Approximate values from a learned model for possibly hypothetical materials

[ML-r²SCAN+rVV10] orthorhombic Sr1 Te4 Y2 (Cmcm): E_f = -1.8 eV/atom
[ML-r²SCAN+rVV10 with HSE06 band edges] AlF₃(01−12)/Cu(001) interface: ΦBn = 1.9 eV
[an ML model of the study of adsorption in HSE06+D4 (starting from r²SCAN's structures)] tetragonal Cu1 Pd2 Ti2 (P4₂/mnm), (101) surface plane: N* adsorption energy ΔE_ads (hybrid DFT, HSE06+D4) = -2.3 eV
[ML-r²SCAN+rVV10 with HSE06 band edges] D022 NbGa₃(101)/cubic CaS(100) stack (remark: this method failed a lab check): ΦBn = 0.9 eV